# Values estimated by a neural network for possibly hypothetical materials

1. solid solution of indium in nickel at a temperature of 600 K: ML-r2SCAN segregation free energy at grain boundaries (ΔF_seg) -0.74 eV
2. Cd in Ni at 600 K: ML-r2SCAN segregation free energy at grain boundaries (ΔF_seg) -0.73 eV
3. Be in Cu at 850 K: ML-r2SCAN segregation free energy at grain boundaries (ΔF_seg) -0.40 eV
4. solid solution of scandium in copper at a temperature of 550 K: ML-r2SCAN segregation free energy at grain boundaries (ΔF_seg) -0.83 eV
5. Co in Mo at 600 K: ML-r2SCAN segregation free energy at grain boundaries (ΔF_seg) -1.05 eV
6. solid solution of lithium in silver at a temperature of 550 K: ML-r2SCAN segregation free energy at grain boundaries (ΔF_seg) -0.09 eV
7. solid solution of bromine in aluminum at a temperature of 600 K: ML-r2SCAN segregation free energy at grain boundaries (ΔF_seg) -1.63 eV
8. Os in Mo at 900 K: ML-r2SCAN segregation free energy at grain boundaries (ΔF_seg) -0.85 eV
9. solid solution of chromium in silver at a temperature of 700 K: ML-r2SCAN segregation free energy at grain boundaries (ΔF_seg) -0.03 eV
10. solid solution of barium in aluminum at a temperature of 800 K: ML-r2SCAN segregation free energy at grain boundaries (ΔF_seg) -2.21 eV
11. solid solution of boron in aluminum at a temperature of 400 K: ML-r2SCAN segregation free energy at grain boundaries (ΔF_seg) -0.88 eV
12. Li in Cu at 900 K: ML-r2SCAN segregation free energy at grain boundaries (ΔF_seg) -0.23 eV
13. solid solution of rhenium in copper at a temperature of 700 K: ML-r2SCAN segregation free energy at grain boundaries (ΔF_seg) -0.26 eV
14. solid solution of aluminum in tantalum at a temperature of 650 K: ML-r2SCAN segregation free energy at grain boundaries (ΔF_seg) -0.62 eV
15. solid solution of barium in gold at a temperature of 850 K: ML-r2SCAN segregation free energy at grain boundaries (ΔF_seg) -1.58 eV
16. solid solution of cobalt in platinum at a temperature of 600 K: ML-r2SCAN segregation free energy at grain boundaries (ΔF_seg) 0.05 eV
17. solid solution of hydrogen in silver at a temperature of 900 K: ML-r2SCAN segregation free energy at grain boundaries (ΔF_seg) 0.01 eV
18. nitrogen in hexagonal close-packed cobalt at 500 K: ML-r2SCAN segregation free energy at grain boundaries (ΔF_seg) -0.55 eV
19. Hg in Au at 750 K: ML-r2SCAN segregation free energy at grain boundaries (ΔF_seg) -0.26 eV
20. barium in hexagonal close-packed cobalt at 650 K: ML-r2SCAN segregation free energy at grain boundaries (ΔF_seg) -2.05 eV
21. solid solution of tin in tantalum at a temperature of 750 K: ML-r2SCAN segregation free energy at grain boundaries (ΔF_seg) -0.43 eV
22. solid solution of bromine in platinum at a temperature of 550 K: ML-r2SCAN segregation free energy at grain boundaries (ΔF_seg) -1.01 eV
23. solid solution of antimony in copper at a temperature of 750 K: ML-r2SCAN segregation free energy at grain boundaries (ΔF_seg) -0.71 eV
24. solid solution of oxygen in gold at a temperature of 700 K: ML-r2SCAN segregation free energy at grain boundaries (ΔF_seg) -0.36 eV